Approximate values from a learned model.

Calculations on the junction between CdₓMg₁₋ₓS (x = 0.25) and Ge, strained to Si₀.₀₃Ge₀.₉₇ (001) with ML-HSE06 with spin–orbit coupling (remark: this method failed a lab check) yield a VBO (first layer − the second layer) of -2.39 eV.
With ML-r2SCAN+rVV10 with HSE06 band edges, we obtain for Nb(110) on ZnTiO3(10−14) (ilmenite structure) an electron barrier height of 0.99 eV.
Calculations on La₂CoSb₃ in Ibca with ML-r2SCAN+rVV10, quasi-harmonic to first order yield a r2SCAN-calculated average linear thermal expansivity at T = 300 K of 12.0 ×10⁻⁶ K⁻¹.
Calculations on Sr₂PuZrO₆ in Cmc2₁ with ML-r2SCAN yield an electron band mass of 18.0 mₑ.
Calculations on RbErO₂ in R-3m with ML-r2SCAN yield an enthalpy of formation of -3.00 eV/atom.
With ML-r2SCAN, we obtain for Mg2GaFe5Ag12 in R-3m an enthalpy of formation of 0.10 eV/atom.
With an ML model of a dielectric-dependent hybrid with spin–orbit coupling, we obtain for the junction between PbTiO₃ and PbSnO₃, strained to K₀.₅Ag₀.₅Ta₀.₇₅Sb₀.₂₅O₃ (001) (remark: this method failed a lab check) a VBO (first layer − the second layer) of 0.58 eV.
Calculations on a film of cubic Sr₃SnO(110) on orthorhombic Si₂CN₄(100) with ML-r2SCAN+rVV10 with HSE06 band edges (remark: this method failed a lab check) yield an electron barrier height of 2.34 eV.
With ML-HSE06, we obtain for Be7Cu2Si8Ag14S31 in Imma an enthalpy of formation of -0.63 eV/atom.
Calculations on amorphous In–Ge–Te (5 at.% In, 47 at.% Ge and 48 at.% Te) with ML-r2SCAN with HSE06's shift (remark: a learned potential made the glass; this method failed a lab check) yield a predicted Tauc band gap of 0.35 eV.
With ML-r2SCAN+U, we obtain for Ni2SnVO6 in P1 (at 300 K) an isotopically pure lattice thermal conductivity of 9.8 W/m-K.
With ML-HSE06, we obtain for scheelite gadolinium arsenate(001) (from the bulk band edges) an ionization energy of 8.72 eV.
Calculations on Ca₂NiCoN₂ in P4₂/mnm with ML-r2SCAN yield a K0 of 112 GPa.
Calculations on Ge/Si0.96875Sn0.03125 on AlAs(110) with ML-HSE06 with spin–orbit coupling (remark: this method failed a lab check) yield a CBO (second layer − the first layer) of -0.42 eV.
Calculations on ordered ScGa₁.₅In₂.₅ in Ibam with ML-r2SCAN yield an enthalpy of formation of -0.23 eV/atom.
Calculations on amorphous tantalum lanthanum germanium oxide (La/(Ta+La+Ge) = 0.44, Ge/(Ta+La+Ge) = 0.09) with ML-r2SCAN+rVV10 (remark: a learned potential made the glass) yield an energy of formation from the elements of -3.30 eV/atom.